Estimates from a network trained on simulations for materials that may not exist:

Calculations on InGaAs2(001) [zincblende (100)] grown on ε-GaSe(0001) with ML-r²SCAN+rVV10 with HSE06 band edges yield a valence band step from GaSe to InGaAs2 of 1.21 eV.

Calculations on amorphous P0.57Si0.26K0.17O0.952N0.718 with ML-DFT (r2SCAN) (remark: a learned potential made the glass) yield a total dielectric constant (electronic + ionic) of 6.54.